| Crystal | Symmetry | Case | Theory | Result |
|---|---|---|---|---|
| orthorhombic AgZn₄BiS₆ (010) | No. 21 | - | ML-RPBE | ΔE_C (RPBE) 4.5 eV |
| tetragonal VFe₄Co (111) | No. 123 | - | ML-DFT (r2SCAN) | adsorption energy of CO calculated with the r²SCAN functional -2.1 eV |
| cubic YCo₂Zn₂₀ (100) | No. 227 | - | an ML model of the study of adsorption in HSE06+D4 (starting from r²SCAN's structures) | OH adsorption energy (HSE06+D4) -1.4 eV |
| tetragonal Ru₃Ge (001) | No. 123 | - | ML-RPBE | ΔE_H (RPBE) -0.3 eV |
| tetragonal Hf₅N₄ (100) | No. 87 | - | ML-DFT (r2SCAN) | adsorption energy of H₂O calculated with the r²SCAN functional -1.0 eV |
| orthorhombic LiCu₃O₂ (170) | No. 72 | - | an ML model of the study of adsorption in HSE06 (starting from r²SCAN's structures) | energy of adsorption of CO from the Heyd–Scuseria–Ernzerhof (HSE06) functional -1.1 eV |
| monoclinic Ni₁₂Sc₆MoTe₁₂ (211̄) | No. 11 | - | an ML model of the study of adsorption in HSE06+D4 (starting from r²SCAN+rVV10's structures) | C adsorption energy (HSE06+D4) 2.8 eV |
| Zr3Co2Ru | P-1 | (12-1) surface | ML-RPBE | DFT-RPBE OH adsorption energy -1.7 eV |
| monoclinic PtCu₂Au₃ (401̄) | No. 12 | - | ML-RPBE | ΔE_N (RPBE) 1.4 eV |
| hexagonal SrCuAs (101̄2) | No. 194 | - | an ML model of the study of adsorption in HSE06+D4 (starting from r²SCAN's structures) | H adsorption energy (HSE06+D4) -0.4 eV |
| monoclinic MoOsCoPt (001) | No. 10 | - | ML-DFT (r2SCAN) | adsorption energy of OOH calculated with the r²SCAN functional 3.2 eV |
| Mn2IrGe | Fm-3m | (110) surface | an ML model of the study of adsorption in HSE06+D4 (starting from r²SCAN's structures) | H adsorption energy (HSE06+D4) -0.8 eV |
| orthorhombic Zr₃GeC (130) | No. 63 | - | ML-RPBE | ΔE_H (RPBE) -1.3 eV |
| orthorhombic SiPt₃Se₃O₁₇ (100) | No. 43 | - | ML-RPBE | ΔE_Cl (RPBE) 0.2 eV |
| rhombohedral Li₂Pt₂In (0001) | No. 166 | - | an ML model of the study of adsorption in HSE06 (starting from r²SCAN+rVV10's structures) | energy of adsorption of CO from the Heyd–Scuseria–Ernzerhof (HSE06) functional -1.6 eV |
| orthorhombic Hf₃Si₂As₄ (101) | No. 62 | - | ML-RPBE | ΔE_H (RPBE) -0.7 eV |
| BeGeAsSb | Cc | (010) surface | an ML model of the study of adsorption in HSE06+D4 (starting from r²SCAN's structures) | H adsorption energy (HSE06+D4) -0.2 eV |
| trigonal Zr₅TeAs₂P₂ (0001) | No. 147 | - | ML-RPBE | ΔE_N (RPBE) -1.5 eV |
| orthorhombic RaSc₂Os (112) | No. 63 | - | ML-RPBE | ΔE_O (RPBE) -2.5 eV |
| tetragonal Al₂GeTe (110) | No. 122 | - | ML-DFT (r2SCAN) | adsorption energy of CO calculated with the r²SCAN functional -0.6 eV |
| orthorhombic Sr₄Al₃Si (001) | No. 25 | - | ML-RPBE | ΔE_H (RPBE) -0.4 eV |
| SbBi3O6 | C2 | (20-1) surface | ML-DFT (r2SCAN) | adsorption energy of CO calculated with the r²SCAN functional -0.3 eV |
| orthorhombic Fe₆Cu₂Ni₃BP₃ (010) | No. 63 | - | ML-DFT (r2SCAN) | meta-GGA (r2SCAN) adsorption energy for *Cl -1.3 eV |
| hexagonal Hf₃Ga₃C₅ (0001) | No. 194 | - | ML-DFT (r2SCAN) | meta-GGA (r2SCAN) adsorption energy for *H -0.7 eV |
| orthorhombic Ba₄Te₃Se (103) | No. 47 | - | an ML model of the study of adsorption in HSE06 (starting from r²SCAN+rVV10's structures) | Ead of H using HSE06 1.4 eV |
| orthorhombic La₂Al₂Rh₃ (112) | No. 63 | - | an ML model of the study of adsorption in HSE06 (starting from r²SCAN's structures) | Ead of H using HSE06 -0.7 eV |
| cubic ScNi₂Sn (110) | No. 225 | - | ML-RPBE | DFT-RPBE CH₃ adsorption energy 0.5 eV |
| AgGaP2Se6 | R-3 | (0001) surface | ML-RPBE | ΔE_H (RPBE) 1.1 eV |
| Mg2Pd2RuN | P4/mmm | (110) surface | ML-DFT (r2SCAN) | adsorption energy of CH₃ calculated with the r²SCAN functional 0.2 eV |
| tetragonal K₂Ni(CN)₂ (211) | No. 136 | - | an ML model of the study of adsorption in HSE06+D4 (starting from r²SCAN+rVV10's structures) | CO adsorption energy (HSE06+D4) -0.9 eV |
| trigonal Y₂Zr₆P₉ (0001) | No. 162 | - | an ML model of the study of adsorption in HSE06+D4 (starting from r²SCAN's structures) | H adsorption energy (HSE06+D4) -0.2 eV |
| monoclinic Y₃CuSiS₇ (010) | No. 7 | - | ML-RPBE | DFT-RPBE OOH adsorption energy 3.2 eV |